Approximate values from a learned model (not first-principles results)

Ca4Hg3Sb (#229) by ML-r2SCAN+rVV10 -> compression modulus 44.4 GPa
LiTl2AlF6 (#225) by ML-r2SCAN -> estimated energy gap 4.89 eV